# Approximate values from a learned model for materials that may not exist (not simulated directly)

* Ni₁₀Sr₂H [Cmmm]: ML-DFT-r2SCAN Drude plasma frequency 3.14 eV
* Fm-3m VN(100) on Pm-3m Ca3PN(100): ML-r2SCAN+rVV10 with HSE06 band edges (remark: this method failed a lab check) n-type barrier height 1.15 eV
* β-Al0.5In0.5GaO3/β-Al1.25Ga0.75O3 on β-Al0.5In0.25Ga1.25O3(010): an ML model of a dielectric-dependent hybrid + SOC (remark: this method failed a lab check) VBO (β-Al₀.₅In₀.₅GaO₃ − β-Al₁.₂₅Ga₀.₇₅O₃) 0.28 eV
* Si₂P₃H [Cc]: ML-DFT-r2SCAN (remark: without LO-TO splitting) ω_max(Γ) 1798 cm⁻¹
* RbSr4B10O18BrH2 [P21/c]: ML-DFT-r2SCAN electron effective mass m* 0.62 m0
* Ir₃RhZn₂S₈ [P4̄3m], T/K = 300: ML-r2SCAN+rVV10 kL (no isotope scattering) 25.5 W/mK
* W₃Mn₂TaS₉O₃ [P2₁]: ML-r2SCAN+U, with HSE06's ε∞ static dielectric constant κ 10.7
* AlAs (001) covered by Mo₂C: ML-r2SCAN with HSE06 band edges (remark: this method failed a lab check) n-type barrier height 0.83 eV
* SiGe (110) covered by La₅Si₃: ML-DFT-r2SCAN interface energy per unit area -0.19 J/m²
* PdTl₂Br₄ [P4/mmm], T/K = 300: ML-r2SCAN+rVV10 kL (no isotope scattering) 0.45 W/mK
* film of crystalline Ta₃AlN₄ on a-ZrO₂, interfacial oxygen 2 nm⁻²: ML-DFT-r2SCAN (remark: a learned potential made the glass; this method failed a lab check) EWF 4.02 eV
* film of Mg₃Y on a-HfO₂, interfacial oxygen 4.5 nm⁻²: ML-DFT-r2SCAN (remark: a learned potential made the glass) unrelaxed work of separation 3.31 J/m²